Predictions of a model fitted to DFT for known or invented materials (not first-principles results)

## ScVAs2 (space group I4_1/amd)
ML-DFT-r2SCAN results
energy of formation: -1.0 eV per atom

## Cr2VBO6 (space group P2_1/c), temperature: 300
ML-r²SCAN+D4 results
mean lattice thermal conductivity with one isotope of each element at 300 K by the Boltzmann equation in r2SCAN: 24 W/(m K)

## Sr2SnS4 (010) (Ama2)/Ca2SiO4 (100) (Pnma) heterostructure
ML-r²SCAN+rVV10 with HSE06 band edges results
valence offset (film less substrate): 1.2 eV

## orthorhombic tungsten(VI) oxide (space group Pbcn), Cl atom occupying an O lattice site
ML-DFT-HSE06 results
remark: further charges may be stable
transition level above valence band (+1/0): 2.9 eV

## PdGa5 on 4H-SiC(0001)
ML-DFT-r2SCAN results
interface energy: 1.4 J/m²

## a-Si0.47Al0.46Y0.07O0.96N0.52
an ML model of a learned potential results
density: 3.0 g/cm³

## HgB2C2(010) surface (space group Pmmn), from the bulk band edges
ML-DFT-r2SCAN results
ionization potential: 4.0 eV

## Ta2PtH2(001) surface (space group I4/mmm)
an ML model of the study of adsorption in HSE06+D4 (starting from r²SCAN's structures) results
adsorption energy of S by HSE06+D4: -2.2 eV